# Estimates from a network trained on simulations

Q: What does ML-HSE06 on a learned potential's paths give for Cu<sub>i</sub> diffusion in CdCu<sub>2</sub>SiTe<sub>2</sub>S<sub>2</sub> (space group C2, monoclinic) (ion charge: 1, path: the easiest)?
A: The migration energy is 0.20 eV.

Q: What does ML-HSE give for a-MgSiAlTaO<sub>x</sub> (Mg:Si:Al:Ta = 55:27:13:5) (remark: a learned potential made the glass)?
A: The estimated E<sub>g</sub> (with band tails) is 5.21 eV.